Calculated results with some random noise added

* low quartz (SiO$_2$), vacancy–F complex ($\mathrm{V_{Si}}$–$\mathrm{F_{O}}$): approximate HSE06 transition level ε(+1/0) measured from the VBM 3.09 eV
* wurtzite AlN, Hf–Ge complex ($\mathrm{Hf_{Al}}$–$\mathrm{Ge_{Al}}$): approximate HSE06 transition level ε(0/−1) measured from the VBM 4.39 eV